- Pm-3m TiRu(111) on Pm-3m NdHg(111): ML-r²SCAN+rVV10 (remark: this method failed a lab check) separation work 3.55 J/m^2
- La2ZrSn4Ge3 (P-4m2): ML-r²SCAN B_0 67 GPa